Estimated by a model fitted to DFT

{"compound": "Pm-3m TiRe(111) on R-3m NaLuS2(10-14)", "method": "surrogate r2SCAN+rVV10", "remark": "this method failed a lab check: work of separation", "work of separation [J/m²]": 1.65}
{"compound": "BiO2 (11-1) with a PtSn2 (110) overlayer", "method": "surrogate r2SCAN+rVV10", "remark": "this method failed a lab check: work of separation", "work of separation [J/m²]": 1.6}